Machine-learning estimates, not calculations

orthorhombic dimolybdenum carbide (111)/rhombohedral barium hexafluoronickelate(IV) (10-10) | ML-estimated r2SCAN+rVV10 (remark: this method failed a lab check: work of separation) | ideal work of separation: 2.78 J/m^2
P42/nmc HfO2(101) on P-3m1 Ge2Sb2Te5(0001) | ML-estimated r2SCAN+rVV10 | ideal work of separation: 0.38 J/m^2
cubic MgCu₂(110)/cubic rhodium(111) | ML-estimated r2SCAN+rVV10 | ideal work of separation: 3.74 J/m^2
cubic dititanium carbide (110)/cubic aluminum(110) | ML-estimated r2SCAN+rVV10 | ideal work of separation: 3.91 J/m^2
Fm-3m Ir2P(100) on I-42d ZnGeAs2(100) | ML-estimated r2SCAN+rVV10 (remark: this method failed a lab check: work of separation) | ideal work of separation: 3.42 J/m^2
CrB-structured tantalum monoboride (101)/nickel(111) interface | ML-estimated r2SCAN+rVV10 (remark: this method has passed no lab check, and failed one on pairs that react) | ideal work of separation: 4.17 J/m^2
tetragonal silver indium sulfide (101)/cubic LiAlSi(110) | ML-estimated r2SCAN+rVV10 | ideal work of separation: 1.23 J/m^2
tetragonal iridium oxide (110)/orthorhombic Ag₃Sn(100) | ML-estimated r2SCAN+rVV10 | ideal work of separation: 1.85 J/m^2
P42/nmc ZrO2(100) on Pna21 CdP2(100) | ML-estimated r2SCAN+rVV10 | ideal work of separation: 0.92 J/m^2
P63/mmc TiSe(10-10) on P21/c Ag2SiS3(001) | ML-estimated r2SCAN+rVV10 (remark: this method failed a lab check: work of separation) | ideal work of separation: 0.63 J/m^2
Pnma GeSe(001) on R-3m KNdS2(0001) | ML-estimated r2SCAN+rVV10 | ideal work of separation: 0.34 J/m^2
cubic aluminum(110)/tetragonal titanium aluminide (101) | ML-estimated r2SCAN+rVV10 | ideal work of separation: 2.68 J/m^2
Y(0001) on Si2N2O(110) (sinoite structure) | ML-estimated r2SCAN+rVV10 (remark: this method failed its lab check) | ideal work of separation: 2.77 J/m^2
trigonal tantalum hemicarbide (01-11)/orthorhombic lanthanum ferrite (100) | ML-estimated r2SCAN+rVV10 (remark: this method failed a lab check: work of separation) | ideal work of separation: 2.64 J/m^2
orthorhombic copper germanium telluride (010)/trigonal silica(10-11) | ML-estimated r2SCAN+rVV10 (remark: this method failed a lab check: work of separation) | ideal work of separation: 1.01 J/m^2
orthorhombic scandium aluminate (100)/cubic cesium fluoride (110) | ML-estimated r2SCAN+rVV10 | ideal work of separation: 0.84 J/m^2
tetragonal yttrium tetraboride (001)/cubic LuRh₂(100) | ML-estimated r2SCAN+rVV10 | ideal work of separation: 4.57 J/m^2
cubic YIr₂(100)/hexagonal PtSn(10-10) | ML-estimated r2SCAN+rVV10 | ideal work of separation: 3.09 J/m^2
titanium disilicide (010) [Cmcm]/cubic neodymium monotelluride (100) | ML-estimated r2SCAN+rVV10 | ideal work of separation: 1.76 J/m^2
wolframite-structured zinc tungstate (010)/titanium aluminide (101) interface | ML-estimated r2SCAN+rVV10 (remark: this method failed a lab check: a work of adhesion's change between two substrates) | ideal work of separation: 2 J/m^2
titanium dioxide (110) [P4₂/mnm]/rhombohedral strontium orthovanadate (01-12) | ML-estimated r2SCAN+rVV10 | ideal work of separation: 0.57 J/m^2
cubic MgPd(100)/cubic sodium chloride (100) | ML-estimated r2SCAN+rVV10 (remark: this method failed a lab check: work of separation) | ideal work of separation: 0.58 J/m^2
orthorhombic chrome carbide (001)/tetragonal copper dialuminide (211) | ML-estimated r2SCAN+rVV10 | ideal work of separation: 3.79 J/m^2
hexagonal aluminum diboride (10-11)/hexagonal lithium niobite (0001) | ML-estimated r2SCAN+rVV10 (remark: this method failed a lab check: work of separation) | ideal work of separation: 0.82 J/m^2